A fitted model's guesses for materials that may not exist (not simulated directly):

When the RhTe(10-10) (P63/mmc)/Cu2CdGeSe4(001) (I-42m) interface is calculated with ML-r2SCAN+rVV10 (remark: this method failed a lab check), the work of separation is 0.45 J m-2.
We ran ML-r2SCAN+rVV10 on the GeO2(100) (P42/mnm)/PbTi3O7(001) (P21/m) interface (remark: this method failed a lab check) and found that its work of separation is 1.00 J m-2.
When Fm-3m Mg2Ge(111) on P63mc AlN(10-10) is calculated with ML-r2SCAN+rVV10 (remark: this method failed a lab check), the work of separation is 1.35 J m-2.
When the Zr3GeO8(001) (I-42m)/BaS3(001) (P-421m) interface is calculated with ML-r2SCAN+rVV10 (remark: this method failed a lab check), the work of separation is 0.64 J m-2.
We ran ML-r2SCAN+rVV10 on I4/mmm Ba2PbO4(001) on Pnnm InS(101) (remark: this method failed a lab check) and found that its work of separation is 1.09 J m-2.
We ran ML-r2SCAN+rVV10 on the NiTe2(0001) (P-3m1)/MnF2(110) (P42/mnm) interface (remark: this method failed a lab check) and found that its work of separation is 0.35 J m-2.
We ran ML-r2SCAN+rVV10 on the Na(110) (Im-3m)/Rb2CaH4(001) (I4/mmm) interface (remark: this method failed a lab check) and found that its work of separation is 0.15 J m-2.
When I4/mmm TiAl3(112) on F-43m BAs(110) is calculated with ML-r2SCAN+rVV10 (remark: this method failed a lab check), the work of separation is 2.01 J m-2.